Values estimated by a neural network (not simulated directly):

[ML-r2SCAN] La12In8NiSn20Ir8 (space group R-3), (10-11) surface: adsorption energy of H by r2SCAN = -0.59 eV
[an ML model of the study of adsorption in HSE06+D4 (starting from r2SCAN's structures)] Cr3Co5 (space group Amm2), (010) surface: adsorption energy of S by HSE06+D4 = -2.96 eV
[an ML model of the study of adsorption in HSE06 (starting from r2SCAN's structures)] ZrCo3Si2 (space group C2/m), (20-1) surface: adsorption energy of H by HSE06 = -0.88 eV
[ML-RPBE] Ba2Al15Ag2 (space group R-3m), (11-20) surface: adsorption energy of S by RPBE = -1.82 eV
[ML-r2SCAN] Sc2AlSi3 (space group Amm2), (001) surface: adsorption energy of HCOO by r2SCAN = -2.40 eV
[ML-r2SCAN] Ag2CuAl (space group Fm-3m), (110) surface: adsorption energy of NH3 by r2SCAN = -0.76 eV
[an ML model of the study of adsorption in HSE06 (starting from r2SCAN+rVV10's structures)] Ba4CaO5 (space group R-3m), (10-110) surface: adsorption energy of O by HSE06 = 2.15 eV
[ML-RPBE] GaTi3N2 (space group P6_3/mmc), (0001) surface: adsorption energy of N by RPBE = -2.37 eV